Properties predicted by machine learning for known or invented materials (not simulated directly)

Calculations on amorphous In68Ti32 oxide with ML-r2SCAN with HSE06's shift (remark: a learned potential made the glass; this method failed a lab check) yield a predicted Tauc gap of 3.32 eV.
Calculations on rhombohedral RbPrSe2(0001) on monoclinic Bi2In4S9(100) with ML-r2SCAN+rVV10 (remark: this method failed a lab check) yield a work of separation of 0.31 J/m².
Calculations on bcc W(110) on cubic YSb(100) with ML-r2SCAN+rVV10 (remark: this method failed a lab check) yield a work of separation of 2.58 J/m².
With ML-r2SCAN, we obtain for monoclinic CaRu(PO4)2 (space group C2/m) an electron effective mass of 10.9 electron masses.
Calculations on the Sr0.5Ca0.5HfO3/KNbO3 heterojunction grown on Ba0.5Ca0.5Hf0.75Ge0.25O3(001) with an ML model of a dielectric-dependent hybrid + SOC (remark: this method failed a lab check) yield a hole barrier from the first layer into the second of -0.58 eV.
With ML-r2SCAN, we obtain for hexagonal Al2(HPO3)3 (space group P63/m) a hole mass of 8.7 m_e.
With ML-HSE06, we obtain for a selenium-on-lutetium antisite defect in tetragonal LiLu2CuSe4 (space group P42) (remark: further charges may be stable) a transition level above valence band (+1/0) of 0.48 eV.
Calculations on Nb in Pt at 450 K with ML-r2SCAN yield a free energy of segregation to grain boundaries of -0.08 eV.
With ML-r2SCAN, we obtain for a dilute Sr dopant in hexagonal Zr (space group P63/mmc) a heat of solution from its element of 1.94 eV.
Calculations on orthorhombic Ni13Si3 (space group Pmmm) with ML-r2SCAN yield a predicted band gap of 0.00 eV.
With ML-r2SCAN, we obtain for amorphous Co55W26P11Zr8 (remark: a learned potential made the glass) a formation energy of 0.00 eV/atom.
With ML-r2SCAN, we obtain for orthorhombic La2Au5K5 (space group Pmmm) a formation energy of -0.43 eV per atom.